Estimates for ideal, clean interfaces

cubic aluminum(111) with a cubic terbium arsenide (100) overlayer by ML-estimated r2SCAN+rVV10 => work of separation per unit area 1.16 J m-2
P21/c As2S3(010) on Cmc21 BaZnF4(010) by ML-estimated r2SCAN+rVV10 => work of separation per unit area 0.3 J m-2
calcium(001) on a tin dioxide (101) substrate by ML-estimated r2SCAN+rVV10 (remark: this method failed a lab check: a work of adhesion's change between two substrates) => interface separation energy 3.37 J m-2
orthorhombic chrome carbide (001) with a cubic copper(100) overlayer by ML-estimated r2SCAN+rVV10 => work of separation per unit area 3.79 J m-2